Surrogate-model predictions

## theta-Al2O3 (C2/m), C on Al's site next to Fe on Al's site
ML-HSE06 hybrid DFT results
binding energy (positive if they attract) (C_Al(+1) + Fe_Al(-1) → C_Al–Fe_Al(0)): 1.15 eV